## OSSc5Se (space group I4mm)
ML-r²SCAN results
Drude plasma energy ħΩ_p: 2.45 eV

## CuMnPo2 (space group P4/nmm)
ML-r²SCAN results
K0: 18.3 GPa

## amorphous Co56Zr12Fe27B5
ML-r²SCAN results
remark: a learned potential made the glass; the modulus is about 15% above a fully relaxed glass's
Young's modulus: 141 GPa

## Gd3NbO7(100) covered by SrAg5(11-21)
ML-r²SCAN+rVV10 results
remark: this method failed a lab check
W_sep: 1.27 J/m^2

## junction between SrHf0.5Sn0.5O3 and PbZrO3, pseudomorphic on Sr0.5Pb0.5ZrO3(001)
an ML model of a dielectric-dependent hybrid+SOC results
remark: this method failed a lab check
conduction-band edge of PbZrO3 above that of SrHf0.5Sn0.5O3: -1.74 eV

## BaCuF6Ni (space group P23)
ML-r²SCAN results
estimated band gap: 1.19 eV

## SnO2 (space group P42/mnm), Fe on Sn's site
ML-r²SCAN results
remark: further charges may be stable
(0/-1) defect level above the top of the valence band: 1.76 eV

## MgF2(100) covered by Zr3O(0001), lattice match 2
ML-r²SCAN+rVV10 results
remark: this method failed a lab check
W_sep: 1.15 J/m^2